Machine-learning estimates, not calculations

Al2O3, -1 state of N atom at an interstitial site, corundum by ML-predicted r2SCAN => diffusion barrier 1.76 eV
monoclinic ZrO2 (P21/c), nearest-neighbor pair of carbon replacing an oxygen atom and barium in place of one zirconium atom by ML-HSE06 => binding energy at E_F = the host's own trapped hole's level 0.95 eV
bixbyite In2O3 (Ia-3), nearest-neighbor pair of a S_O substitution and C substituting for O by ML-predicted HSE06 => complex binding energy for total charge +4 0.36 eV
monoclinic HfO2 (P21/c), Se_O-C_i pair by ML-estimated HSE06 => binding energy (positive if they attract) (Se_O(0) + C_i(+4) → Se_O–C_i(+4)) 0.81 eV
hafnon, HfSiO4, C atom occupying an O site next to a vacant O site by estimated HSE06 => reaction energy gain for C_O(0) + v_O(+2) → C_O–v_O(+2) 1.27 eV
β-Ga2O3, 1NN complex of F at an interstitial site with a single Mn interstitial by estimated HSE06 => binding energy associated with F_i(-1) + Mn_i(+2) → F_i–Mn_i(+1) 1.13 eV
Sc2O3, Ta on interstitial sites, q = +5, bixbyite by ML-r2SCAN => hopping barrier for long-range diffusion 2.34 eV
diamond, complex of one B atom in place of a host C atom and the C monovacancy at nearest-neighbour separation by surrogate HSE06 (remark: shallow levels aren't counted) => transition level above valence band (+1/0) 0.94 eV
4H-SiC, gallium substituting for silicon next to vanadium substituting for silicon by ML-HSE06 (remark: shallow levels aren't counted) => E(−2/−1) - E_VBM 2.56 eV
BAs (F-43m), H on interstitial sites in the +1 charge state, zinc-blende by ML-r2SCAN => kinetic barrier to long-range diffusion 0.59 eV
ZnO, Si(Zn) diffusing via V(Zn), q = -2, wurtzite by surrogate r2SCAN => long-range migration barrier 1.92 eV
wurtzite GaN, Re in place of one Ga atom paired with Si in place of one Ga atom by ML-predicted HSE06 => complex binding energy with E_F at mid-gap -0.4 eV
rutile GeO2, C interstitial carrying total charge +2 by surrogate r2SCAN => kinetic barrier to long-range diffusion 1.54 eV
bulk 2H-WS2, Be occupying one W site in the first coordination shell of the Cl-on-S substitution by ML-HSE06 => binding energy, neutral complex from neutral partners 2.3 eV
CdTe (F-43m), interstitial I atoms in the +1 charge state, zinc-blende by ML-predicted r2SCAN => hopping barrier for long-range diffusion 0.87 eV
Ge, Ta atom at an interstitial site in charge state +2, diamond-cubic by ML-HSE06 => long-range migration barrier 1.68 eV
silicon, complex of a single F interstitial and a single Cr interstitial at nearest-neighbour separation by ML-estimated HSE06 => charge-neutral pair binding energy 1.73 eV
alpha-quartz SiO2, substitutional P on the O sublattice next to S on the O site by ML-estimated HSE06 (remark: shallow levels aren't counted) => energy of the +1/0 transition below the conduction band bottom 4.11 eV
C-type Y2O3, 1NN complex of the Ta_Y substitutional defect with F at an interstitial site by ML-estimated HSE06 => binding energy (positive if they attract) (Ta_Y(0) + F_i(-1) → Ta_Y–F_i(-1)) 0.26 eV
WSe2, interstitially diffusing Ni [+2], bulk 2H by ML-r2SCAN => hopping barrier for long-range diffusion 1.13 eV
crystalline InGaZnO4, with Ga and Zn ordered in rows, substitutional Si on the Zn site and an extra K atom between lattice sites on neighbouring sites by ML-estimated HSE06 => binding energy (attraction positive) for Si_Zn(+2) + K_i(+1) → Si_Zn–K_i(+3) -0.66 eV
zinc-blende AlAs, Cu_Al-Li_Al pair by estimated HSE06 => binding energy (positive if they attract) (between neutral defects) 0.37 eV
hexagonal La2O3, Ta on La's site next to interstitial Cr by ML-estimated HSE06 => binding energy (positive if they attract) (Ta_La(+2) + Cr_i(+1) → Ta_La–Cr_i(+3)) 0.38 eV
2H-MoS2, C on Mo's site next to Ge on Mo's site by surrogate HSE06 (remark: shallow levels aren't counted) => -1/-2 ionization level above the VBM 0.63 eV